Output of a DFT surrogate for materials that may not exist:

When La₂O₂Te(102) with a Cu₂CdSnS₄(001) overlayer is calculated with ML-r²SCAN+rVV10 (remark: this method failed a lab check), the work of interfacial separation is 0.74 J/m^2.
When a-GePTe (atomic ratio Ge:P:Te = 9:40:51) is calculated with ML-r²SCAN with HSE06's shift (remark: a learned potential made the glass; this method failed a lab check), the estimated Tauc gap is 0.61 eV.
When Mg3Nb4Sn4Ru [Amm2] is calculated with ML-r2SCAN meta-GGA, the plasma energy is 1.94 eV.
We ran ML-r2SCAN meta-GGA on Rb₄ThW₄O₁₆ [#88] and found that its average electron effective mass is 4.4 mₑ.